1. a-HfO2–SiO2–TiO2–B2O3 (57.9 mol% HfO2, 23.4 mol% SiO2, 17.3 mol% TiO2, 1.5 mol% B2O3): ML-r2SCAN+rVV10 (remark: a learned potential made the glass) tensile modulus 116 GPa
2. a-W49Si51 (at.%): ML-DFT (r2SCAN) (remark: a learned potential made the glass; the modulus is about 15% above a fully relaxed glass's) tensile modulus 207 GPa
3. a-Ta28As7Se65 (at.%): ML-r2SCAN+rVV10 (remark: a learned potential made the glass) tensile modulus 35.7 GPa
4. amorphous Si76Sr24 oxynitride with 62% N: ML-r2SCAN+rVV10 (remark: a learned potential made the glass) tensile modulus 125 GPa